Machine-learning estimates, not calculations

Cr3C2(001) [Pnma]/Lu(10-10) [P63/mmc] by ML-r2SCAN+rVV10 -> work of separation 4.14 J/m²
ZnAl2S4(110) [Fd-3m]/HfGeO4(001) [I41/a] by ML-r2SCAN+rVV10 -> work of separation 0.61 J/m²
Ti3InN(100) [Pm-3m]/Ca2Ge(100) [Pnma] by ML-r2SCAN+rVV10 (remark: this method failed a lab check: work of separation) -> work of separation 2.14 J/m²
Cd(10-11) [P63/mmc]/TaO2(100) [P42/mnm] by ML-r2SCAN+rVV10 -> work of separation 0.6 J/m²